Task: estimate the ML-r²SCAN+rVV10 result for Sr₂Cu₂Sn₃ in Cmcm.
Answer: G 33.5 GPa

Task: estimate the ML-r²SCAN+rVV10 result for K2CdGeS4 in I-42m.
Answer: formation energy from the elements -1.04 eV/atom